Properties predicted by machine learning for possibly hypothetical materials (not first-principles results)

With ML-DD-RSH-CAM, we obtain for As vacancy in BaSn2As2 (P42mc) (remark: further charges may be stable) a (0/-) level relative to the valence band maximum of 0.30 eV.